Output of a DFT surrogate for real and hypothetical materials (not calculations)

ML-DFT-r2SCAN gives Mg10Ti3MoO16 (#139) a magnetic moment of 0.001 μB/atom.